According to ML-r2SCAN+rVV10, melt-quenched amorphous Si77C14H9 (mass density 2.190 g cm⁻³) (remark: a learned potential made the glass) has a ΔE_form of 0.27 eV atom⁻¹.

According to ML-r2SCAN+rVV10, melt-quenched amorphous B76C9H15 (mass density 2.289 g cm⁻³) (remark: a learned potential made the glass) has a ΔE_form of 0.20 eV atom⁻¹.

According to ML-r2SCAN+rVV10, melt-quenched amorphous Ge18As54Te28 (remark: a learned potential made the glass) has a ΔE_form of 0.10 eV atom⁻¹.

According to ML-r2SCAN+rVV10, melt-quenched amorphous Ge61Si10Se29 (remark: a learned potential made the glass) has a ΔE_form of 0.00 eV atom⁻¹.

According to ML-r2SCAN+rVV10, melt-quenched amorphous Ti19Sb25Se56 (remark: a learned potential made the glass) has a ΔE_form of -0.55 eV atom⁻¹.

According to ML-r2SCAN+rVV10, melt-quenched amorphous Si31C58H11 (mass density 2.288 g cm⁻³) (remark: a learned potential made the glass) has a ΔE_form of 0.38 eV atom⁻¹.

At the ML-r2SCAN+rVV10 level, amorphous Fe36B36Ba28 oxide (remark: a learned potential made the glass) shows a ΔE_form of -2.66 eV atom⁻¹.

According to ML-r2SCAN, a-Fe52Co22B26 (remark: a learned potential made the glass) has a ΔE_form of -0.01 eV atom⁻¹.

According to ML-r2SCAN, amorphous Cu78Ni8Hf8Si6 (remark: a learned potential made the glass) has a ΔE_form of -0.05 eV atom⁻¹.

At the ML-r2SCAN+rVV10 level, melt-quenched amorphous 77.5SiO2·15.6B2O3·6.9CaO (remark: a learned potential made the glass) shows a ΔE_form of -2.89 eV atom⁻¹.

According to ML-r2SCAN+rVV10, melt-quenched amorphous Y0.38Mg0.36Hf0.21La0.05O0.867N0.372 (remark: a learned potential made the glass) has a ΔE_form of -2.83 eV atom⁻¹.

At the ML-r2SCAN+rVV10 level, melt-quenched amorphous 67HfO2·33BaO (remark: a learned potential made the glass) shows a ΔE_form of -3.61 eV atom⁻¹.